None of the values below was calculated or measured; each is a machine-learned estimate of what the named method would yield. Some random noise has been added.

Property: binding energy (neutral pair relative to its separate neutral parts, positive if bound); system: Te substituting for Se with an extra Ni atom on the monolayer as its nearest neighbour in monolayer WSe2; ML-predicted HSE06 value: about 0.79 eV.
ML-predicted HSE06 | the Cd_In substitutional defect in the first coordination shell of the F interstitial in zinc-blende InP | binding energy (separated minus paired, all defects neutral) | 0.5 eV
Estimated binding energy (drop in energy from two distant neutral defects to one neutral pair) for the nearest-neighbour configuration of one Ni atom in an interstitial position and one Zr atom in an interstitial position in zinc-blende InP (ML-predicted HSE06): about 0.8 eV.
This section concerns α-Al2O3 with the Ba-on-Al substitution sitting right next to W at a site normally held by Al, whose pairing energy (isolated neutral defects minus neutral pair, positive if bound) in ML-predicted HSE06 is 2.07 eV.
In the case of a single Se atom replacing Sb adjacent to a single Ta atom replacing Ga in zinc-blende GaSb (remark: all defects neutral), the binding energy from ML-predicted HSE06 is 0.9 eV.
